Estimates for ideal, clean interfaces

## Pm-3m SrHg(100) on P-43m Cu3NbSe4(100)
ML-estimated r²SCAN+rVV10 results
remark: this method failed a lab check: work of separation
W_sep: 1.71 J/m2

## Nb₂O₅ (001)/Sc₂Si₂O₇ (110) interface
ML-estimated r²SCAN+rVV10 results
W_sep: 0.86 J/m2

## Pm-3m ScRh3(111) on P63/mmc Zn(0001)
ML-estimated r²SCAN+rVV10 results
W_sep: 2.96 J/m2

## Y₅Si₃ (0001)/B (101̄1) interface
ML-estimated r²SCAN+rVV10 results
remark: this method failed a lab check: work of separation
W_sep: 3.26 J/m2

## Au (100)/ZrPtGe (101) interface
ML-estimated r²SCAN+rVV10 results
W_sep: 2.61 J/m2

## ErMg (110)/La₂BiO₂ (101) interface
ML-estimated r²SCAN+rVV10 results
W_sep: 1.91 J/m2

## YIr₂ (100)/LaNi₂ (100) interface
ML-estimated r²SCAN+rVV10 results
W_sep: 4.33 J/m2

## Fe₄N (100)/YGe (001) interface
ML-estimated r²SCAN+rVV10 results
W_sep: 2.77 J/m2

## Ir (111)/InBi (102) interface
ML-estimated r²SCAN+rVV10 results
W_sep: 2.36 J/m2

## ZrMo₂ (100)/LiBr (100) interface
ML-estimated r²SCAN+rVV10 results
remark: this method failed a lab check: work of separation
W_sep: 0.92 J/m2

## PtTe (0001)/Nb₄N₅ (001) interface
ML-estimated r²SCAN+rVV10 results
W_sep: 1.03 J/m2

## V₃Sn (111)/TiSi₂ (010) (Cmcm) interface
ML-estimated r²SCAN+rVV10 results
W_sep: 3.91 J/m2

## Mo₃Si (100)/WB (001) interface
ML-estimated r²SCAN+rVV10 results
W_sep: 4.52 J/m2

## Fm-3m Co2MnSi(211) on P-6m2 WC(11-20)
ML-estimated r²SCAN+rVV10 results
W_sep: 4.09 J/m2

## LiPb (101̄1)/polar orthorhombic ZrO₂ (110) interface
ML-estimated r²SCAN+rVV10 results
remark: this method failed a lab check: work of separation
W_sep: 1.53 J/m2

## Fm-3m YB12(111) on P63/mmc Mg(10-10)
ML-estimated r²SCAN+rVV10 results
W_sep: 3.88 J/m2